Surrogate-model predictions for possibly hypothetical materials

ML-r²SCAN+rVV10 gives Imma Ca3GeO(110) covered by Pa-3 MgSe2(110) (remark: this method failed a lab check) an interfacial work of separation of 2.00 J/m^2.

ML-r²SCAN+rVV10 with HSE06 band edges gives Fd-3m LaMg2(110) on Cccm SrGa2Te4(010) (remark: this method failed a lab check) a barrier height ΦBn of -0.23 eV.

ML-r2SCAN gives Mg4MnN4 (No. 2) an effective mass of holes of 2.34 m0.

ML-r²SCAN+rVV10 with HSE06 band edges gives the TaN(110)/1L-α-In2Se3 (tetrahedral In down) contact (remark: this method failed a lab check) a barrier height ΦBn of 0.47 eV.

ML-r2SCAN predicts that RaSnF6 (No. 25) has an effective mass of holes of 8.3 m0.

ML-r2SCAN predicts that Nb3Al2C (No. 213) has an intraband plasma frequency of 2.00 eV.

ML-r²SCAN+rVV10 gives C9H13ClN2O5 (No. 2) a predicted band gap of 3.03 eV.

ML-r2SCAN gives (Ce,Nd)Ox-inserted amorphous SiO2/HfO2 (inserted cations: 75% Ce, 25% Nd) (remark: a learned potential made the glass; this method failed a lab check; the HfO2 is largely crystalline) a gate threshold voltage shift of -0.490 V.

ML-r2SCAN predicts that TiTa3B8 (P6/mmm) has an average linear thermal expansion coefficient at 300 K of 6.1 ×10⁻⁶ K⁻¹.

ML-r2SCAN gives amorphous Cu70Ti23Co7 (remark: a learned potential made the glass; the modulus is about 15% above a fully relaxed glass's) a Young's modulus of elasticity of 101 GPa.

ML-HSE06 gives As vacancy in Cd2SnSiAs4 (I-4) (remark: further charges may be stable) a (0/+1) level relative to the valence band maximum of 0.62 eV.

ML-r2SCAN predicts that the (01-12) facet of Ir3Se8 (No. 148) has a surface energy per unit area of 0.73 J/m^2.